Machine-learning estimates, not calculations

Within surrogate r2SCAN+rVV10, Li2Te(111) (Fm-3m) with a Be2C(111) (Fm-3m) overlayer is found to have an ideal work of separation of 0.3 J m-2.